Estimates for ideal, clean interfaces

crystal & theory & remark & result \\
\hline
film of Bi$_2$Ru$_2$O$_7$(111) on ZrSiSe(001) & ML-estimated r2SCAN+rVV10 & - & ideal work of separation (W$_{sep}$) 0.52 J/m2 \\
film of Ta$_2$AlC(0001) on Hf$_3$Ge(100) & ML-estimated r2SCAN+rVV10 & - & ideal work of separation (W$_{sep}$) 4.3 J/m2 \\
P-3m1 Co2AlSi2(0001) on Fm-3m PtSn2(111) & ML-estimated r2SCAN+rVV10 & - & ideal work of separation (W$_{sep}$) 1.47 J/m2 \\
film of TiGe$_2$(001) on PrB$_6$(111) & ML-estimated r2SCAN+rVV10 & - & ideal work of separation (W$_{sep}$) 1.98 J/m2 \\
film of VNi$_3$(101) on Mo$_2$N(101) & ML-estimated r2SCAN+rVV10 & - & ideal work of separation (W$_{sep}$) 5.99 J/m2 \\
film of Y$_3$Ge$_5$(010) on ScSi(010) & ML-estimated r2SCAN+rVV10 & - & ideal work of separation (W$_{sep}$) 1.61 J/m2 \\
P4/mmm NbIr(110) on C2/c Bi2Se3O10(100) & ML-estimated r2SCAN+rVV10 & this method failed a lab check: work of separation & ideal work of separation (W$_{sep}$) 3.92 J/m2 \\
film of TiAl$_3$(101) on Zr$_2$Si(211) & ML-estimated r2SCAN+rVV10 & - & ideal work of separation (W$_{sep}$) 3.22 J/m2 \\
P42/mnm TaO2(100) on P2/c ScNbO4(010) & ML-estimated r2SCAN+rVV10 & this method failed a lab check: work of separation & ideal work of separation (W$_{sep}$) 1.44 J/m2 \\
film of Ta$_2$GaC(0001) on Ba$_3$TiS$_5$(001) & ML-estimated r2SCAN+rVV10 & this method failed a lab check: work of separation & ideal work of separation (W$_{sep}$) 1.5 J/m2 \\
film of TiSb$_2$(110) on Hf$_3$AlN(001) & ML-estimated r2SCAN+rVV10 & - & ideal work of separation (W$_{sep}$) 2.29 J/m2 \\
R-3m Bi2Te2Se(0001) on P63/mmc BaAgSb(0001) & ML-estimated r2SCAN+rVV10 & - & ideal work of separation (W$_{sep}$) 0.46 J/m2 \\
film of Nb$_3$Se$_4$(10$\bar{1}$0) on YAg(110) & ML-estimated r2SCAN+rVV10 & - & ideal work of separation (W$_{sep}$) 1.89 J/m2 \\
film of HfTe$_5$(010) on Sc$_5$Ge$_3$(0001) & ML-estimated r2SCAN+rVV10 & - & ideal work of separation (W$_{sep}$) 1.86 J/m2 \\
film of HfH$_2$(112) on BiTaO$_4$(110) & ML-estimated r2SCAN+rVV10 & this method failed a lab check: work of separation & ideal work of separation (W$_{sep}$) 2.47 J/m2 \\
film of CuInS$_2$(110) on Se(10$\bar{1}$0) & ML-estimated r2SCAN+rVV10 & - & ideal work of separation (W$_{sep}$) 0.29 J/m2 \\
film of ZrC(100) on BaHI(001) & ML-estimated r2SCAN+rVV10 & this method failed a lab check: work of separation & ideal work of separation (W$_{sep}$) 0.36 J/m2 \\
film of PdHg(101) on TeO$_2$(100) & ML-estimated r2SCAN+rVV10 & this method failed a lab check: work of separation & ideal work of separation (W$_{sep}$) 0.63 J/m2 \\
P42/mnm RuO2(110) on P-421m BaSe3(100) & ML-estimated r2SCAN+rVV10 & this method failed a lab check: work of separation & ideal work of separation (W$_{sep}$) 0.92 J/m2 \\
film of WN(10$\bar{1}$0) on Ru$_4$Si$_3$(001) & ML-estimated r2SCAN+rVV10 & - & ideal work of separation (W$_{sep}$) 1.8 J/m2 \\
film of MgAl$_2$O$_4$(110) on GdScO$_3$(001) & ML-estimated r2SCAN+rVV10 & - & ideal work of separation (W$_{sep}$) 2.84 J/m2 \\
CuPd(110) on Ru-ended RuSi(111) (caesium chloride structure) & ML-estimated r2SCAN+rVV10 & this method has passed no lab check, and failed one on pairs that react & separation work 3.31 J/m2 \\
film of Bi(01$\bar{1}$2) on RuO$_2$(100) & ML-estimated r2SCAN+rVV10 & - & ideal work of separation (W$_{sep}$) 0.89 J/m2 \\
film of LaMg(100) on SrF$_2$(110) & ML-estimated r2SCAN+rVV10 & this method failed a lab check: work of separation & ideal work of separation (W$_{sep}$) 0.89 J/m2 \\